Values estimated by a neural network for materials that may not exist.

Compound, Method, Energy per unit area to separate the interface into unrelaxed slabs [J/m^2]
1L Bi2Te3/MoSi2(110) interface, ML-r2SCAN+rVV10, 1.14
monolayer ZrS3 on Pd(110), ML-r2SCAN+rVV10, 2.25
1L BiOCl/PdBi2 interface, ML-r2SCAN+rVV10, 0.27
1L Bi2Te3/Ag(100) interface, ML-r2SCAN+rVV10, 0.82